## Sr7W4O19 (C2/m), N on O's site
an ML model of the study of a defect (r2SCAN, against HSE06's band edges) results
remark: further charges may be stable
defect's formation energy in mid-gap, under the growth that favours it: 1.66 eV

## Al₂AsP (#115), Ge-for-Al substitution, in the growth environment that most promotes this defect
ML-r2SCAN with HSE06 band edges results
remark: further charges may be stable
formation energy with Fermi level in mid gap: 0.14 eV

## GaAlSb2 (P-4m2), Ti on Al's site, in the growth that favours it most
ML-r2SCAN+rVV10 with HSE06 band edges results
remark: further charges may be stable
formation energy with Fermi level in mid gap: 1.70 eV

## alpha-magnesium orthogermanate, Al-for-Mg substitution
an ML model of the study of a defect (r2SCAN, against HSE06's band edges, with one trapped carrier's self-interaction removed) results
remark: further charges may be stable
defect's formation energy in mid-gap, under the growth that favours it: -0.19 eV